Estimated by a model fitted to DFT

Sb (0001) [R-3m]/NiSb (10-11) [P6₃/mmc] was studied in surrogate r2SCAN+rVV10, where its work of separation W_sep equals 1.2 J/m2.

Within surrogate r2SCAN+rVV10, Ti₃SiC₂ (0001) [P6₃/mmc]/CdS (0001)A [P6₃mc] (remark: this method failed a lab check: work of separation) is found to have a work of separation W_sep of 3.54 J/m2.